Estimates for ideal, clean interfaces

Formula & Functional & Remark & Ideal work of separation [J m⁻²] \\
\hline
cubic Rh(100)/monoclinic TaTe2(20-1) junction & surrogate r2SCAN+rVV10 & - & 1.94 \\
cubic Cs2SnCl6(100)/hexagonal CuI(10-10) junction & surrogate r2SCAN+rVV10 & - & 0.21 \\
cubic ScPt(110)/tetragonal TlInTe2(110) junction & surrogate r2SCAN+rVV10 & this method failed a lab check: work of separation & 1.53 \\
I41/amd Mg2NF(101) on I-42d AgAlSe2(110) & surrogate r2SCAN+rVV10 & - & 1.4 \\
P-3m1 Ta2C(0001) on P63/mmc YSF(0001) & surrogate r2SCAN+rVV10 & this method failed a lab check: work of separation & 1.27 \\
Pm-3m TbMg(100) on Pm-3m TiRu(111) & surrogate r2SCAN+rVV10 & - & 3.64 \\
hexagonal Os(10-10)/orthorhombic BaTiO3(100) junction & surrogate r2SCAN+rVV10 & this method failed a lab check: work of separation & 2.67 \\
monoclinic Ga2O3(100)/monoclinic Li3TaO4(001) junction & surrogate r2SCAN+rVV10 & - & 1.81 \\